compound & functional & remark & result \\
\hline
Ir(111)/monolayer antimonene & ML-r2SCAN+rVV10 with HSE06 band edges & this method failed a lab check & n-type Schottky barrier height 0.98 eV \\
amorphous Si63Ca37 oxynitride with 43% N & ML-r2SCAN+rVV10 & a learned potential made the glass & formation energy E_f -2.32 eV per atom \\